Estimates from a network trained on simulations for known or invented materials:

We ran ML-r²SCAN on B2Ba2Cu2O10Te [Cmce, #64] and found that its electronic part of the relative permittivity (ε_el) is 3.85.
When the (110) surface of Al2Zn3As4 [I-4] is calculated with ML-r²SCAN+rVV10, the surface energy γ is 0.79 J/m².
When CHf10N8Nd5O4 [P21/m, #11] is calculated with ML-r²SCAN, the shear modulus G is 121 GPa.
When antisite tantalum on the bismuth sublattice in bismuth tantalate [Pnc2, #30] is calculated with ML-r²SCAN with HSE06 band edges (remark: further charges may be stable), the (+1/0) donor level above the valence band is 3.70 eV.
We ran ML-r²SCAN on a learned potential's paths on rhodium hopping between interstitial positions in BRh2Ru2Y [Cmmm, #65] (path: the easiest) and found that its E_m is 0.78 eV.
When TaMn in contact with amorphous ZrO2 is calculated with ML-r²SCAN (remark: a learned potential made the glass; this method failed a lab check), the effective workfunction Φ_eff is 3.98 eV.
We ran ML-r²SCAN and r²SCAN+rVV10 on CuS3 [P-421m, #113] and found that its static dielectric constant κ is 9.7.
When cubic ZrO2(111)/hexagonal TaB2(10-12), fit 2 is calculated with ML-r²SCAN+rVV10 (remark: this method failed a lab check), the work of separation is 2.20 J/m².
We ran ML-DD-RSH-CAM on a gallium-on-bismuth substitution in BiSe3Y [P21/m, #11] (remark: further charges may be stable) and found that its (0/-1) acceptor level above the valence band is 1.65 eV.
We ran ML-DD-r²SCANH with spin-orbit coupling on Cd4Ga5O30Sr6Ta5 [C2/m, #12] and found that its predicted electronic band gap is 5.39 eV.
When Cu3GeO5 [P-1, #2] is calculated with ML-HSE, the predicted electronic band gap is 3.10 eV.
We ran ML-r²SCAN+rVV10 with HSE06 band edges on R-3m NaInSe2(11-20) on R-3m Th3N4(0001) and found that its valence band offset (NaInSe2 relative to Th3N4) is -0.91 eV.
When a CoAl(110) coating on Ti2N(101) is calculated with ML-r²SCAN+rVV10 (remark: this method failed a lab check), the work of separation is 3.06 J/m².
We ran ML-HSE on Cs2H4Pt [P42/mnm, #136] and found that its electronic part of the relative permittivity (ε_el) is 2.81.
We ran ML-r²SCAN on Ba3Cu in contact with amorphous SiO2 (remark: a learned potential made the glass) and found that its work of adhesion W_ad for rigid separation is 2.73 J/m².
When Ga3Hf2N2Ti [Pmma, #51] is calculated with ML-GGA-PBEsol, the predicted electronic band gap is 0.00 eV.
We ran ML-r²SCAN+rVV10 on a-MgGa (atomic ratio Mg:Ga = 78:22) (remark: a learned potential made the glass) and found that its E is 45.5 GPa.
When AlC2Cr4 [P3m1, #156] is calculated with ML-r²SCAN, the unscreened plasma frequency is 2.05 eV.
We ran ML-r²SCAN with HSE06 band edges on a film of IrGa on InAlP2(001) (remark: this method failed a lab check) and found that its n-type Schottky barrier height is 1.12 eV.
When cubic calcium manganate is calculated with ML-r²SCAN, quasi-harmonic to first order, the mean linear thermal expansion coefficient at room temperature from r2SCAN is 10.4 ppm/°C.
When non-crystalline In–Zn–Ga–Zr–O (12.8 at.% In, 12 at.% Zn, 11.2 at.% Ga, 5.4 at.% Zr and 58.7 at.% O) is calculated with ML-r²SCAN (remark: a learned potential made the glass), the static dielectric constant ε_0 is 15.2.
We ran ML-HSE06+SOC on the Ga0.125Al0.875Sb–Zn0.6875Hg0.3125Te heterointerface, strained to GaSb (001) (remark: this method failed a lab check) and found that its valence band offset (Al0.875Ga0.125Sb relative to Hg0.3125Zn0.6875Te) is 0.10 eV.
We ran ML-r²SCAN+rVV10 with HSE06 band edges on monoclinic Ag2SiS3(001) covered by orthorhombic SrY2O4(001) and found that its valence band offset (SrY2O4 relative to Ag2SiS3) is -1.05 eV.
When amorphous Si64N19P10Mg7 oxide is calculated with ML-r²SCAN+rVV10 (remark: a learned potential made the glass), the density is 2.51 g/cm³.